Estimates, from a fitted model

Columns: ML-estimated formation energy [eV/atom]; ML-estimated thermal conductivity [W/(m K)]; ML-estimated volume per atom [Å³/atom]
KNNa2, 0.18, 3.79, 23.8
CeSn, -0.8, 5.2, 30.5
ZnHI, -0.37, 1.77, 25.0
Co7Rh, -0.02, 106, 11.49
LiEuO2, -2.9, 4.83, 12.55
LaCd2, -0.37, 13.4, 26.6
Cu3Pd2, -0.13, 179, 13.03
In4B6Se6S9, -0.49, 2.08, 22.1
RbAs2O6, -1.6, 3.31, 14.64
Cs2H2SeO5, -1.4, 0.85, 18.36
V2ZnH4O8, -1.8, 1.85, 10.13
K2Al2Co2O7, -2.3, 3.51, 14.15
Al12Se, -0.16, 47.1, 17.68
TbSBr (P4/nmm, No. 129), -2.3, 1.55, 27.8
K2NaIF2, -2.5, 1.18, 23.6
SrMg (Pm-3m, No. 221), -0.07, 33.2, 37.0
VNO, -1.5, 9.5, 11.26
Cu8.5878Si0.9542Pd0.442Sn3.016, -0.09, 46.4, 14.42
ZrMn2S4, -1.3, 1.87, 20.2
Fe2Pt2O7, -1.1, 14.1, 10.55
MgSeO4 (Cmcm, No. 63), -1.7, 5.5, 11.95
MgAs2S4, -0.59, 1.86, 22.6
Nd2Se2S, -2.3, 1.56, 25.7
GaO, -2.0, 20.1, 14.67
PrP5, -0.67, 3.44, 21.2
MgSi2Ir, -0.56, 10.1, 15.39
Cs2TbYb2I3Br8, -2.0, 0.52, 39.1
Fe3Mg (Fm-3m, No. 225), 0.04, 27.0, 13.50
GaCl3O9, -0.38, 2.15, 14.46
V8Se17, -0.76, 3.14, 20.0
Y5Si4, -0.9, 2.23, 23.2
Rb2AgCeCl6 (Fm-3m, No. 225), -2.2, 0.60, 31.4